Predictions of a model fitted to DFT:

ML-DFT-r2SCAN predicts that the (11-20) face of U2OsI2N (space group P-6) has a surface energy of 0.31 J/m².
ML-DFT-r2SCAN gives tetragonal Ti<sub>2</sub>CoB<sub>2</sub> (space group P4/mbm) a predicted band-gap energy of 0.00 eV.
ML-DD-RSH-CAM gives hydrogen at an interstitial site in orthorhombic lanthanum(III) fluoride (space group Pnma) (remark: further charges may be stable) a charge-state transition level (+/0) referenced to the VBM of 7.74 eV.
ML-DFT-r2SCAN predicts that tetragonal CuNbTeO<sub>6</sub> (space group P-42<sub>1</sub>m) has a ΔE<sub>f</sub> of -1.59 eV/atom.
ML-r²SCAN+rVV10 with HSE06 band edges predicts that 1L-PtSe<sub>2</sub> supported on CoSi<sub>2</sub>(110) (remark: this method failed a lab check) has a Schottky barrier Φ<sub>n</sub> of 0.95 eV.
ML-DFT-r2SCAN predicts that a-Mg<sub>0.14</sub>P<sub>0.48</sub>Se<sub>0.16</sub>S<sub>0.22</sub> (remark: a learned potential made the glass) has a static dielectric constant ε<sub>0</sub> of 9.7.
ML-DFT-HSE06 predicts that amorphous Si40Al36Y24 oxide (remark: a learned potential made the glass) has a predicted E<sub>g</sub> (with band tails) of 5.66 eV.
ML-DFT-HSE06 gives hydrogen at an interstitial site in tetragonal Mg<sub>5</sub>Sn<sub>2</sub>BAs<sub>4</sub>N<sub>3</sub> (space group I-4) (remark: further charges may be stable) a charge-state transition level (+/0) referenced to the VBM of 1.28 eV.
ML-DFT-r2SCAN predicts that monoclinic magnesium dicarbide (space group C2/m) has an optical dielectric constant of 3.87.
ML-r²SCAN+rVV10 with HSE06 band edges predicts that hexagonal Ti(10-10)/monoclinic Y<sub>2</sub>SiO<sub>5</sub>(10-1) (remark: this method failed a lab check) has a Schottky barrier Φ<sub>n</sub> of 1.49 eV.
ML-DFT-r2SCAN gives tetragonal Nb<sub>4</sub>HfRh<sub>5</sub> (space group P4/mmm) a ΔE<sub>f</sub> of -0.54 eV/atom.
ML-HSE06 with spin–orbit coupling predicts that the interface of InSb with CdSe<sub>0.6875</sub>Te<sub>0.3125</sub>, pseudomorphic on In<sub>0.125</sub>Al<sub>0.875</sub>Sb(001) (remark: this method failed a lab check) has a VBO (InSb − CdSe<sub>0.6875</sub>Te<sub>0.3125</sub>) of 1.26 eV.